The following values are all machine-learning estimates of the named functional's results, rather than calculations or measurements. Some random noise has been added.

Next is Li on Si's site next to vanadium on Si's site in 3C-SiC (F-43m), where estimated HSE06 puts the E_bind (isolated defects minus complex) for neutral pair from neutral constituents at 2.39 eV.
For an oxygen self-interstitial complexed with a vanadium interstitial defect in hexagonal La2O3 (No. 164), estimated HSE06 gives the association energy for neutral pair from neutral constituents (> 0 is attractive) as 4.4 eV.
For Auᵢ-Nbᵢ in A-lanthana, the estimated HSE06 pairing energy (positive if bound) for neutral pair from neutral constituents is 3.2 eV.
Note on the C interstitial neighboring substitutional Mg on the Al site in alpha-Al2O3 (R-3c, rhombohedral): complex binding energy (neutral pair from neutral constituents, > 0 is attractive) with estimated HSE06 is 2.3 eV.
